Surrogate-model predictions

Formula  Space group  Case  Theory  Remark  Result
α-Al2O3  -  O-site Te next to Al-site Mn  ML-estimated HSE06  shallow levels aren't counted  (4+/3+) transition level below the conduction band 7.82 eV
alpha-quartz SiO2  -  Si-site Zn next to Si-site Ga  ML-HSE06  shallow levels aren't counted  (0/-) acceptor level above the valence band 1.8 eV
4H-SiC  -  interstitial Ni atom next to a native C interstitial  estimated HSE06  -  E_bind for Fermi energy at mid-gap (positive = bound) 1.6 eV
ordered Hf0.5Zr0.5O2  Pc  Zr-site Zn next to Hf-site Ca, long-range-ordered alloy  estimated HSE06  shallow levels aren't counted  (+/0) donor level above the valence band 0.54 eV
m-HfO2  -  interstitial Cu atom next to Hf-site Al  estimated HSE06  -  E_bind for Al_Hf× + Cu_i•• -> (Al_Hf-Cu_i)•• (positive = bound) 1.5 eV
tetragonal ZrO2  -  vacancy-assisted diffusion of substitutional Te on O sites, q=0  ML-estimated r2SCAN  -  migration barrier 3.77 eV
zinc-blende GaSb  -  interstitial Mn diffusion, q=+1  ML-predicted r2SCAN  -  migration barrier 0.35 eV
ceria (CeO2)  -  vacant Ce site next to Ce-site Sr  surrogate HSE06  -  E_bind for Sr_Ce′ + Va_Ce• -> (Sr_Ce-Va_Ce)× (positive = bound) 1.14 eV
diamond cubic Si  -  interstitial Mn atom next to a substitutional Ti dopant  ML-estimated HSE06  -  E_bind for neutral defects (positive = bound) 0.4 eV
CuAu-I ordered InGaAs2  P-4m2  As on Ga's site next to F on As's site, an ordered alloy  surrogate HSE06  -  E_bind for Fermi energy at the conduction band edge (positive = bound) 1.7 eV
beta-Ga2O3  C2/m  Ga-site Mo next to Ga-site In  ML-HSE06  shallow levels aren't counted  (2+/+) double donor level above the valence band 2.04 eV
rock-salt MgO  -  Mg-site Sr next to Mg-site Sc  surrogate HSE06  shallow levels aren't counted  (+/0) donor level above the valence band 6.18 eV
BN  F-43m  N-site I next to B-site Ge  ML-estimated HSE06  -  E_bind for Fermi energy at the conduction band edge (positive = bound) 1.85 eV
cubic BAs  F-43m  Br on As's site next to Cl on As's site  ML-predicted HSE06  -  E_bind for Br_As•• + Cl_As• -> (Br_As-Cl_As)••• (positive = bound) -0.56 eV
CaF2  Fm-3m  Ca-site Y next to Ca-site Ga  ML-HSE06  shallow levels aren't counted  (0/2-) transition level above the valence band 8.69 eV
2H-WSe2  P63/mmc  Mo on W's site next to interstitial C  surrogate HSE06  -  E_bind for neutral defects (positive = bound) 0.19 eV
α-quartz GeO2  -  O-site S next to Ge-site Al  surrogate HSE06  -  E_bind for Al_Ge′ + S_O× -> (Al_Ge-S_O)′ (positive = bound) 0 eV
InGaZnO4  P2/m  Ga-site La next to Ga-site Ca, long-range-ordered alloy  ML-predicted HSE06  shallow levels aren't counted  (0/-) acceptor level above the valence band 0.74 eV
zinc-blende InP  F-43m  vacancy of In next to interstitial F  ML-HSE06  -  E_bind for Va_In× + F_i′ -> (Va_In-F_i)′ (positive = bound) 1.16 eV
hexagonal La2O3  P-3m1  La-site Y next to O-site As  estimated HSE06  shallow levels aren't counted  (3+/+) transition level below the conduction band 3.14 eV
zinc-blende ZnS  -  Zn-site Na next to Zn-site Al  ML-HSE06  -  E_bind for neutral defects (positive = bound) 3.89 eV
zinc-blende ZnTe  -  Zn-site In next to Zn-site Ga  ML-estimated HSE06  -  E_bind for neutral defects (positive = bound) 0.78 eV
rhombohedral LaAlO3  -  La-site Hf next to La-site Ga  estimated HSE06  -  E_bind for neutral defects (positive = bound) 0.44 eV
α-Ge  -  interstitial N atom next to an interstitial H atom  ML-predicted HSE06  -  E_bind for H_i• + N_i′ -> (H_i-N_i)× (positive = bound) 2.24 eV
diamond (C)  -  interstitial F atom next to a substitutional N dopant  surrogate HSE06  -  E_bind for N_C′ + F_i′ -> (N_C-F_i)′′ (positive = bound) 0.45 eV
ordered zinc-blende Si0.5Ge0.5  -  interstitial Cu diffusion, q=-1  ML-estimated r2SCAN  -  migration barrier 0.57 eV
cassiterite (SnO2)  -  interstitial Mn atom next to Sn-site Ti  ML-predicted HSE06  -  E_bind for neutral defects (positive = bound) 0.36 eV
HfSiO4  I41/amd  Cd on Si's site next to a vacancy of O  ML-HSE06  shallow levels aren't counted  (2+/+) double donor level above the valence band 0.66 eV
bixbyite In2O3  -  interstitial Ni diffusion, q=+1  ML-r2SCAN  -  migration barrier 0.66 eV
zinc-blende AlAs  -  interstitial Ru diffusion, q=+2  ML-predicted r2SCAN  -  migration barrier 1.52 eV
cubic GaAs  -  As-site S next to Ga-site Mo  surrogate HSE06  -  E_bind for Mo_Ga• + S_As• -> (Mo_Ga-S_As)•• (positive = bound) -0.08 eV
bixbyite Y2O3  -  vacant O site next to O-site P  ML-estimated HSE06  shallow levels aren't counted  (7+/5+) transition level above the valence band 1.16 eV